Predictions of a model fitted to DFT (not calculations)

Compound & Functional & Remark & Result \\
\hline
BaTiO$_3$–Ba$_{0.5}$Sr$_{0.5}$TiO$_3$ heterointerface, coherently strained to (001)-oriented Ba$_{0.5}$Ca$_{0.5}$HfO$_3$ & an ML model of a dielectric-dependent hybrid with spin–orbit coupling & this method failed a lab check & conduction band step from BaTiO$_3$ to Ba$_{0.5}$Sr$_{0.5}$TiO$_3$ 0.07 eV \\
Ba0.5Pb0.5TiO3/Sr0.5Pb0.5Sn0.75Ti0.25O3 on GdScO3(001) & an ML model of a dielectric-dependent hybrid with spin–orbit coupling & this method failed a lab check & conduction band step from Ba$_{0.5}$Pb$_{0.5}$TiO$_3$ to Sr$_{0.5}$Pb$_{0.5}$Sn$_{0.75}$Ti$_{0.25}$O$_3$ 1.22 eV \\
β-Al1.5In0.5O3/β-Al1.25In0.25Ga0.5O3 on β-Al0.75In0.25GaO3(001) & an ML model of a dielectric-dependent hybrid with spin–orbit coupling & this method failed a lab check & conduction band step from β-Al$_{1.5}$In$_{0.5}$O$_3$ to β-Al$_{1.25}$In$_{0.25}$Ga$_{0.5}$O$_3$ -0.15 eV \\
Sr$_{0.5}$Pb$_{0.5}$TiO$_3$–La$_{0.5}$Bi$_{0.5}$ScO$_3$ heterointerface, coherently strained to (001)-oriented YLuO$_3$ & an ML model of a dielectric-dependent hybrid with spin–orbit coupling & this method failed a lab check & conduction band step from Sr$_{0.5}$Pb$_{0.5}$TiO$_3$ to La$_{0.5}$Bi$_{0.5}$ScO$_3$ 0.98 eV \\